Surrogate-model predictions

1. 4H-silicon carbide [No. 186], vanadium dopant on a Si site next to a Zn dopant on a Si site: estimated HSE06 binding energy of the complex (positive means attraction) for vanadium_Si¹⁺ + Zn_Si¹⁻ → (vanadium_Si-Zn_Si)⁰ 0.8 eV
2. monoclinic HfO2, Se_O-F_i pair: ML-estimated HSE06 fixed-charge binding energy for Se_O(+4) + F_i(-1) → Se_O–F_i(+3) 2.31 eV
3. cubic BN, 1NN complex of Ba occupying one B site with a single O atom replacing N: surrogate HSE06 Fermi-level-dependent binding energy at the conduction band's bottom 2.21 eV
4. beta-Ga2O3 [C2/m], complex of lithium in place of one gallium atom and a sodium interstitial: ML-estimated HSE06 complex binding energy for total charge -1 1.63 eV
5. α-quartz SiO2 [P3221], nearest-neighbour pair of Nb at a site normally held by Si and the K interstitial: surrogate HSE06 binding energy when E_F lies at the conduction band's bottom -0.23 eV
6. bixbyite Y2O3, Sb_Y-Ta_Y complex: ML-HSE06 neutral complex dissociation energy 1.28 eV
7. zircon-type HfSiO4, N_O substitutional defect with Be at an interstitial site as its nearest neighbour: ML-predicted HSE06 pair binding energy for a Fermi level at the valence band's top -2.47 eV
8. anatase TiO2, beryllium atom occupying a titanium site paired with tungsten at a titanium site: estimated HSE06 pair binding energy for a Fermi level at mid-gap 0.66 eV